Output of a DFT surrogate for real and hypothetical materials

Crystal; Functional; Wad (unrelaxed) [J/m2]
Al(111)–single-layer MoSi2N4 interface; ML-r²SCAN+rVV10; 0.32
monolayer HfS2 on Ta2Se; ML-r²SCAN+rVV10; 0.38
Nb(100)–single-layer WSi2N4 interface; ML-r²SCAN+rVV10; 0.79
Hf(0001)–single-layer ZrSe2 interface; ML-r²SCAN+rVV10; 2.40